| Compound | Method | Remark | Schottky barrier Φ_n [eV] |
|---|---|---|---|
| TiN(100)/Nb₂O₅(001) interface | ML-r2SCAN+rVV10 with HSE06 band edges | this method failed a lab check | 0.30 |
| Pt(100)/Rb₂PtC₂(101̄0) interface | ML-r2SCAN+rVV10 with HSE06 band edges | this method failed a lab check | 1.28 |